Approximate values from a learned model (not simulated directly).

ML-HSE06 on a learned potential's paths run on Ba5V4O15 [P-3m1], Vac_O migration, ion charge: -2, path: the easiest finished: diffusion barrier = 0.64 eV
ML-HSE06 on a learned potential's paths run on K2Pm2CdSiS8 [C2/m], K_i migration, ion charge: 1, path: the easiest finished: diffusion barrier = 0.28 eV
ML-r2SCAN on a learned potential's paths run on C9H8O2S [P2_1], V_O migration, ion charge: -2, path: the easiest finished: diffusion barrier = 1.03 eV
ML-HSE06 on a learned potential's paths run on Cs2MgGeSe4 [R-3m], Cs migration by the interstitial mechanism, charge: 1, path: the easiest finished: diffusion barrier = 0.14 eV
ML-r2SCAN on a learned potential's paths run on K2CaHg2O4 [P63/mmc], O migration by the interstitial mechanism, path: the easiest finished: diffusion barrier = 1.02 eV
ML-r2SCAN on a learned potential's paths run on Sr4C5 [Pbam], Sr_i migration, path: the easiest finished: diffusion barrier = 0.52 eV
ML-r2SCAN+rVV10 on a learned potential's paths run on Zr4V3CrAs4 [Pm], Zr_i migration, ion charge: 2, path: the easiest finished: diffusion barrier = 1.05 eV
ML-r2SCAN on a learned potential's paths run on Y3IrWAu2 [C2], V_Ir migration, path: the easiest finished: diffusion barrier = 2.38 eV
ML-r2SCAN on a learned potential's paths run on Sc5InGe2 [I4/mcm], V_Sc migration, path: the easiest finished: diffusion barrier = 0.93 eV
ML-HSE06 on a learned potential's paths run on Ca2V2O7 (calcium pyrovanadate) [P-1], Vac_Ca migration, ion charge: 2, path: the easiest finished: diffusion barrier = 1.25 eV
ML-HSE06 on a learned potential's paths run on Sr2YWO6 [C2/m], V_Sr migration, ion charge: 3, path: the easiest finished: diffusion barrier = 1.97 eV
ML-r2SCAN+U on a learned potential's paths run on NiRh2O4 (nickel rhodite) [I4_1md], V_Ni migration, ion charge: 2, path: the easiest finished: diffusion barrier = 0.55 eV
ML-r2SCAN on a learned potential's paths run on Y2Si2O7 (YPS) [Fd-3m], V_O migration, ion charge: -2, path: the easiest finished: diffusion barrier = 0.75 eV
ML-r2SCAN+rVV10 on a learned potential's paths run on RbAlSiTe4 [I222], Te migration by the interstitial mechanism, path: the easiest finished: diffusion barrier = 0.43 eV
ML-r2SCAN on a learned potential's paths run on LiSbS2 [C2/m], V_Li migration, ion charge: 1, path: the easiest finished: diffusion barrier = 0.44 eV
ML-HSE06 on a learned potential's paths run on Pb2V3O9 [Cc], Vac_V migration, ion charge: 2, path: the easiest finished: diffusion barrier = 2.15 eV